ML estimates for possibly hypothetical materials (not simulated directly)

[ML-HSE06 hybrid DFT] Ba3GaN3 [P63/m]: estimated band gap = 1.02 eV
[ML-r2SCAN with hybrid band edges] amorphous Hf0.8Mg0.2O1.8 on monolayer WS2 (remark: a learned potential made the glass; this method failed a lab check): conduction-band offset (insulator minus the semiconductor) = 2.23 eV
[ML-r2SCAN meta-GGA] amorphous Ti75La25 oxide (remark: a learned potential made the glass): estimated bandgap energy with band tails included = 3.07 eV
[ML-r2SCAN meta-GGA] Cu2TiO4 [P2/m]: hole effective mass = 2.15 m₀
[ML-HSE06 hybrid DFT] amorphous Si72Y28 oxynitride with 38% N (remark: a learned potential made the glass): estimated bandgap energy with band tails included = 4.48 eV
[ML-r2SCAN+rVV10 with HSE06 band edges] R-3c TeO3(10-11) on Pnma Mg2SiO4(100): valence-band offset (film minus the substrate) = -0.42 eV
[ML-r2SCAN+rVV10] C14H30N4O10 [P-1]: enthalpy of formation = -0.53 eV/atom
[ML-RPBE] Sc3Ir2In3 [P-62m], (10-10) surface plane: E_ads(N) from RPBE = -0.82 eV
[ML-HSE06 hybrid DFT] Ba2Fe3O3S2 [Pbam]: electronic contribution to the dielectric constant = 5.40
[ML-HSE06 hybrid DFT] ordered Cs2.5Rb0.5InBiAs [C2/m]: estimated band gap = 0.87 eV
[ML-PBEsol with spin–orbit coupling] InSb2C4 [C2/m]: room-temperature resistivity = 17.1 μΩ·cm
[ML-r2SCAN meta-GGA] (Dy,Sr)O_x-inserted amorphous SiO2/HfO2 (inserted cations: 75% Dy, 25% Sr) (remark: a learned potential made the glass; this method failed a lab check; the HfO2 is largely crystalline): Vth change = -0.622 V
[ML-r2SCAN meta-GGA] TiMnFe2Co2ZnGa [P-4m2] (remark: without LO-TO splitting): highest-frequency Γ mode without LO–TO splitting = 300 cm^-1
[ML-r2SCAN meta-GGA] Zr3Mn3CoSn3Pt5Rh7 [Imm2]: enthalpy of formation = -0.72 eV/atom
[ML-r2SCAN meta-GGA] Ca16AgSi7O32 [P-3m1]: estimated band gap = 0.35 eV
[ML-r2SCAN meta-GGA] Ag5Au2Zn [Pmna]: estimated band gap = 0.00 eV